ML estimates for possibly hypothetical materials.

ML-RPBE gives Sc9P5O5 (100) [P4/n] a DFT-RPBE adsorption energy E_ads of N of -0.64 eV. ML-r2SCAN+rVV10 gives a ZnGa2Te4 (100) (I-4)/HgS (100) (Fm-3m) junction (remark: this method failed a lab check) a work of separation per unit area of 0.32 J m-2.